Values estimated by a neural network (not calculations):

We ran ML-r²SCAN on Rb3TlF6 in R-3 and found that its electron effective mass m* is 0.90 mₑ.